Throughout this document, values are a machine-learned model's estimates of what the named functional would produce, not calculations or measurements. Some random noise has been added.

In this work, the binding energy (neutral pair relative to its separate neutral parts, positive if bound) for Ta occupying one Ga site adjacent to Co on the Ga sublattice in Ga2O3 at the ML-HSE06 level is about 0.30 eV.
With ML-HSE06, the interstitial-to-cluster binding energy for a vacancy whose nearest neighbours include two C in Ge (Fd-3m) with Zr at an interstitial site attached (remark: all defects neutral) is about 5.88 eV.
In this work, the pair dissociation energy (energy needed to split the neutral pair into isolated neutral defects) for Ni at an interstitial site adjacent to one B atom in an interstitial position in Sc2O3 (Ia-3) at the ML-HSE06 level is 1.31 eV.
For reference, the ML-HSE06 incremental interstitial binding energy for Si containing a single N interstitial attached to a monovacancy with three In substituted in its first shell (remark: all defects neutral) is 3.3 eV.
With ML-HSE06, the binding energy for a pair of adjacent defects in hexagonal La2O3 comprising one Ba atom in place of a host La atom and the Co interstitial (remark: all defects neutral) is 4.2 eV.
Turning to Pt at a site normally held by Zr paired with Li on the Zr sublattice at nearest-neighbour distance in zircon, ZrSiO4, the ML-HSE06 association energy (energy released on pairing, with all species neutral) amounts to 1.4 eV.
Evaluating the binding energy (cost of moving the two defects far apart, all species neutral) for Cu at a site normally held by Ge directly beside Zr at an interstitial site in Ge (Fd-3m) with ML-HSE06 gives 2.1 eV.
If you need the relaxed separation work (lower of the values for leaving the impurity on the film or on the substrate) for the RuAl(110)/orthorhombic perovskite-type LaScO3(001) junction incorporating H at 5.4 atoms per nm² (remark: not checked against measurements), ML-r2SCAN gives 1.27 J/m².
For the work of separation (relaxed, with the impurity staying on whichever surface gives the lower energy) for FeB-type TiSi(001) coated with In(101), with 6.8 atoms of H per square nanometre at the boundary (remark: not checked against measurements), the ML-r2SCAN value is about 0.97 J/m².
[ML-HSE06] The binding energy of the added interstitial for an interstitial Na atom trapped by a single As3V defect in Si (Fd-3m) (remark: all defects neutral) is about 2.8 eV.
When fluorite-type PbF2(111) covered first with a sheet density of 3.3e14 Mn atoms per cm² and then with V(110) (remark: not checked against measurements) is treated with ML-r2SCAN, the work of separation (relaxed, with the impurity staying on whichever surface gives the lower energy) is 1.29 J/m².
Result for Mg on a host lattice site at the interface between Ni2Si and Ge(111) (remark: an idealized interface), ML-r2SCAN level, interface segregation energy (referenced to the dopant inside the semiconductor, negative if the best interface site attracts it): -2.1 eV.
ML-HSE06 | a complex of F occupying one Se site and substitutional Ti on the Zn site at nearest-neighbour separation in zinc-blende ZnSe | defect binding energy (pair and separate parts all uncharged, positive means bound) | about 1.29 eV
Next is the nearest-neighbour configuration of a single C atom replacing Si and an interstitial O atom in SiGe, ordered as zinc blende (the real alloy is random), where ML-HSE06 puts the pairing energy (isolated neutral defects minus neutral pair, positive if bound) at 0.3 eV.
Evaluating the interfacial segregation energy (energy at the preferred interface site, taking the semiconductor interior as zero) for an interface between Zr6FeAl2 and Si(001) containing a single Mg atom replacing Si (remark: an idealized interface) with ML-r2SCAN gives -2.9 eV.
We report the ML-HSE06 defect-defect binding energy for one As atom in place of a host Si atom and Cu substituting for Ge in adjacent positions in the SiGe (F-43m) lattice (remark: all defects neutral) as about 1.08 eV.
